Estimates for ideal, clean interfaces

{"formula": "Dy(0001)/Nb₅N₆(0001) interface", "xc": "ML-r²SCAN+rVV10", "interface separation energy [J/m2]": 3.22}
{"formula": "V₃B₄(112)/Ti₃SiC₂(0001) interface", "xc": "ML-r²SCAN+rVV10", "interface separation energy [J/m2]": 5.1}
{"formula": "Au(100)/NiSb₂(101) interface", "xc": "ML-r²SCAN+rVV10", "interface separation energy [J/m2]": 1.78}
{"formula": "P63/mmc AuSn(10-11) on Pm-3m Ti3AlC(100)", "xc": "ML-r²SCAN+rVV10", "interface separation energy [J/m2]": 2.56}
{"formula": "Cr(111)/Mo₂C(101) interface", "xc": "ML-r²SCAN+rVV10", "interface separation energy [J/m2]": 4.63}
{"formula": "MoSi₂(001)/TiB(001) interface", "xc": "ML-r²SCAN+rVV10", "interface separation energy [J/m2]": 4.69}
{"formula": "Pm-3m YZn(111) on Fm-3m CaF2(111)", "xc": "ML-r²SCAN+rVV10", "remark": "this method failed a lab check: work of separation", "interface separation energy [J/m2]": 0.75}
{"formula": "Zn(0001)/MoC(10−10) (tungsten carbide type) stack", "xc": "ML-r²SCAN+rVV10", "remark": "this method has passed no lab check, and failed one on pairs that react", "work of interfacial separation per unit area [J/m2]": 2.01}
{"formula": "Na₂HgO₂(001)/Mg₃Sb₂(0001) interface", "xc": "ML-r²SCAN+rVV10", "interface separation energy [J/m2]": 0.84}
{"formula": "BaSe(100)/trigonal La₂O₃(0001) interface", "xc": "ML-r²SCAN+rVV10", "interface separation energy [J/m2]": 0.64}
{"formula": "HfTe₂(0001)/K₂PdCl₆(111) interface", "xc": "ML-r²SCAN+rVV10", "remark": "this method failed a lab check: work of separation", "interface separation energy [J/m2]": 0.26}
{"formula": "Co₂Si(101)/SrSn₂As₂(0001) interface", "xc": "ML-r²SCAN+rVV10", "interface separation energy [J/m2]": 1.89}
{"formula": "V₃Sn(100)/CdCN₂(01-12) interface", "xc": "ML-r²SCAN+rVV10", "remark": "this method failed a lab check: work of separation", "interface separation energy [J/m2]": 1.63}
{"formula": "MgCu₂(100)/Ca₄Bi₂O(001) interface", "xc": "ML-r²SCAN+rVV10", "remark": "this method failed a lab check: work of separation", "interface separation energy [J/m2]": 1.61}
{"formula": "Ti₂O(0001)/Cu₂HgGeS₄(110) interface", "xc": "ML-r²SCAN+rVV10", "remark": "this method failed a lab check: work of separation", "interface separation energy [J/m2]": 3.51}
{"formula": "Zr(0001)/TiAl-terminated Ti₃AlC(001) (antiperovskite type) stack", "xc": "ML-r²SCAN+rVV10", "remark": "this method has passed no lab check, and failed one on pairs that react", "work of interfacial separation per unit area [J/m2]": 3.52}
{"formula": "hexagonal La(0001)/TmMg(100) interface", "xc": "ML-r²SCAN+rVV10", "interface separation energy [J/m2]": 2.02}
{"formula": "BaBr₂(100)/RbI(100) interface", "xc": "ML-r²SCAN+rVV10", "interface separation energy [J/m2]": 0.32}
{"formula": "Pm-3m YZn(110) on Pm-3n V3Sn(100)", "xc": "ML-r²SCAN+rVV10", "interface separation energy [J/m2]": 2.79}
{"formula": "TaSi₂(0001)/Y₂C(0001) interface", "xc": "ML-r²SCAN+rVV10", "interface separation energy [J/m2]": 3.03}
{"formula": "Ti₃Al(0001)/Fe₂O₃(0001) interface", "xc": "ML-r²SCAN+rVV10", "remark": "this method failed a lab check: work of separation", "interface separation energy [J/m2]": 3.23}
{"formula": "Ir₃Si(001)/MgPd(100) interface", "xc": "ML-r²SCAN+rVV10", "interface separation energy [J/m2]": 3.64}
{"formula": "Ce(001)/BaWO₄(101) (scheelite type) stack", "xc": "ML-r²SCAN+rVV10", "remark": "this method failed a lab check: a work of adhesion's change between two substrates", "work of interfacial separation per unit area [J/m2]": 0.81}
{"formula": "TiTc(111)/CaMg₂As₂(0001) interface", "xc": "ML-r²SCAN+rVV10", "remark": "this method failed a lab check: work of separation", "interface separation energy [J/m2]": 2.99}